Provenance: each value below was estimated by a machine-learned model emulating the named method, and none was calculated or measured. Some random noise has been added.

Within the ML-predicted HSE06 approximation, the defect-defect binding energy for P at a site normally held by In and a single O vacancy side by side in bixbyite In2O3 (remark: all defects neutral) takes the value -0.3 eV.
Using ML-predicted HSE06, we find that the binding energy (neutral pair relative to its separate neutral parts, positive if bound) for Nb substituting for Te adjacent to the Te monovacancy in monolayer MoTe2 is 0.31 eV.
For the nearest-neighbour pair of H at a site normally held by S and an extra Hf atom between lattice sites in bulk 2H-MoS2, ML-predicted HSE06 gives the neutral binding energy (referenced to the two isolated neutral defects, positive if pairing is favoured) as about 1.6 eV.
For the first-neighbour pair formed by the Au_i defect and an interstitial N atom in TiO2 (P42/mnm), the neutral-pair binding energy expected from ML-predicted HSE06 is 0.9 eV.
The table lists the ML-predicted HSE06 neutral-pair binding energy for P on the Y sublattice directly beside one F atom in place of a host O atom in bixbyite Y2O3 as 1.7 eV.
As for Mo substituting for Al paired with a single Mg atom replacing Al at nearest-neighbour distance in rhombohedral LaAlO3, the neutral-state binding energy with ML-predicted HSE06 comes out at about 0.9 eV.
The ML-predicted HSE06 neutral-pair binding energy for the H-on-O substitution directly beside an extra Zn atom between lattice sites in BeO (P63mc) is 3.5 eV.
Based on ML-predicted HSE06, the pair binding strength (energy by which the neutral pair lies below its separate neutral constituents) for the nearest-neighbour pair of the Be-on-Ga substitution and N on the As sublattice in InGaAs2 is estimated at 0.5 eV.
Result for a pair of adjacent defects in InGaAs2 (P-4m2) comprising the V_Ga defect and Hf at an interstitial site, ML-predicted HSE06 level, pair binding energy (neutral charge states, negative if unbound): 4.0 eV.
Based on ML-predicted HSE06, the neutral binding energy (referenced to the two isolated neutral defects, positive if pairing is favoured) for a complex of C on the O sublattice and substitutional Cl on the O site at nearest-neighbour separation in Al2O3 (R-3c) is estimated at 4.85 eV.
With the ML-predicted HSE06 functional, the pairwise binding energy for a pair of adjacent defects in zinc-blende ZnS comprising Ge occupying one Zn site and the W_i defect (remark: all defects neutral) works out to 2.10 eV.
For a system consisting of a single Cd atom replacing Zn immediately neighbouring H at an interstitial site in ZnTe (F-43m), the ML-predicted HSE06 pair stabilization energy (energy saved by combining two neutral defects into a neutral complex) is 0.6 eV.
We consider Ag at a site normally held by Mo and the Sc interstitial side by side in bulk 2H-MoS2, for which the ML-predicted HSE06 neutral complex binding energy is about 3.9 eV.
For the neutral binding energy (referenced to the two isolated neutral defects, positive if pairing is favoured) for a single Zn interstitial taken up by the Si vacancy in Si3N4, the ML-predicted HSE06 value is 8.57 eV.
Entry for a pair of adjacent defects in SrTiO3 (I4/mcm) comprising the Sb_Sr substitutional defect and Sc substituting for Sr: ML-predicted HSE06 defect-pair binding energy (all species neutral, positive for attraction) = 0.6 eV.
Checked the ML-predicted HSE06 binding energy (energy released when two neutral defects form a neutral pair) for a vacancy on the Si sublattice with Ni on the Zr sublattice as its nearest neighbour in ZrSiO4 (I41/amd) and got 3.15 eV.
Question: For a complex of one Ca atom in place of a host Mo atom and the Fe adatom at nearest-neighbour separation in monolayer MoSe2 (remark: all defects neutral), what is the defect-pair binding energy in ML-predicted HSE06? Answer: about 1.9 eV.
For the nearest-neighbour pair of interstitial Cu and La occupying one Sn site in litharge-type SnO, we find the ML-predicted HSE06 binding energy (energy released when two neutral defects form a neutral pair) to be 0.8 eV.
